# Values estimated by a neural network for materials that may not exist (not simulated directly)

With ML-r²SCAN+rVV10, we obtain for tetragonal ordered In0.2Al0.8P (I-4) a bulk modulus B_0 of 87 GPa.

Calculations on tetragonal Mo5W2Nb (I4/mmm) with ML-r²SCAN+rVV10 yield a bulk modulus B_0 of 279 GPa.

With ML-r²SCAN+U, we obtain for monoclinic NiCoLa4O10 (P2/c) a bulk modulus B_0 of 138 GPa.

Calculations on trigonal RhMg2BaH8 (P-3m1) with ML-r2SCAN yield a bulk modulus B_0 of 48.6 GPa.